# A fitted model's guesses for materials that may not exist

ML-r²SCAN+rVV10 run on amorphous B62Si22Al16 oxide (remark: a learned potential made the glass) finished: mass density ρm = 2.05 g/cc
ML-r²SCAN+rVV10 run on amorphous Ge78Al12Zn10 oxide (remark: a learned potential made the glass) finished: mass density ρm = 3.85 g/cc
ML-r²SCAN+rVV10 run on non-crystalline SiO₂–SnO₂–ZnO (60 mol% SiO₂, 23 mol% SnO₂, 17 mol% ZnO) (remark: a learned potential made the glass) finished: mass density ρm = 3.58 g/cc
ML-r²SCAN+rVV10 run on non-crystalline Se₇₇As₁₄Ge₉ (remark: a learned potential made the glass) finished: mass density ρm = 4.26 g/cc
ML-r²SCAN+rVV10 run on non-crystalline SnO₂/In₂O₃-doped ZnO (8.1 mol% SnO₂ and 1.5 mol% In₂O₃) (remark: a learned potential made the glass) finished: mass density ρm = 5.75 g/cc
ML-r²SCAN+rVV10 run on non-crystalline In₂O₃-ZnO-SnO₂ (molar ratio 56.2:26.6:17.2) (remark: a learned potential made the glass) finished: mass density ρm = 6.71 g/cc
ML-r²SCAN+rVV10 run on non-crystalline Sb₄₆Se₄₅Ge₉ (remark: a learned potential made the glass) finished: mass density ρm = 5.36 g/cc
ML-r²SCAN+rVV10 run on non-crystalline Nb₂O₅–Al₂O₃–Ta₂O₅–HfO₂ (34.8 mol% Nb₂O₅, 32.1 mol% Al₂O₃, 11.6 mol% Ta₂O₅, 21.4 mol% HfO₂) (remark: a learned potential made the glass) finished: mass density ρm = 5.19 g/cc
ML-r²SCAN+rVV10 run on amorphous Si59Ca41 oxynitride with 6% N (remark: a learned potential made the glass) finished: mass density ρm = 2.75 g/cc
ML-r2SCAN run on a-Mo₅₂Hf₃₅Ti₁₃ (remark: a learned potential made the glass) finished: mass density ρm = 10.99 g/cc
ML-r²SCAN+rVV10 run on non-crystalline GeO₂–SiO₂–In₂O₃–ZnO (37.2 mol% GeO₂, 32.6 mol% SiO₂, 16.3 mol% In₂O₃, 14 mol% ZnO) (remark: a learned potential made the glass) finished: mass density ρm = 4.51 g/cc
ML-r²SCAN+rVV10 run on amorphous Ge59B25Ni9Hf7 oxynitride with 40% N (remark: a learned potential made the glass) finished: mass density ρm = 4.43 g/cc
ML-r2SCAN run on a-La₅₉Ir₂₄Ti₁₁Zr₆ (remark: a learned potential made the glass) finished: mass density ρm = 8.21 g/cc
ML-r2SCAN run on amorphous Pd40Fe47B10Zr3 (remark: a learned potential made the glass) finished: mass density ρm = 8.93 g/cc
ML-r²SCAN+rVV10 run on non-crystalline La₂O₃–PbO–SiO₂ (46 mol% La₂O₃, 29.2 mol% PbO, 24.8 mol% SiO₂) (remark: a learned potential made the glass) finished: mass density ρm = 6.28 g/cc
ML-r²SCAN+rVV10 run on amorphous Ge4Se40S56 (remark: a learned potential made the glass) finished: mass density ρm = 2.99 g/cc